Estimated by a model fitted to DFT

We ran ML-predicted r²SCAN on Pd_i diffusion in SnO2 (P42/mnm, No. 136) (rutile, neutral charge state) and found that its migration barrier is 0.32 eV.
When the S–Co complex (S_O–Co_i) in alpha-Al2O3 (R-3c, No. 167) is calculated with estimated HSE (remark: shallow levels aren't counted), the transition level ε(5+/4+) measured from the VBM is 0.44 eV.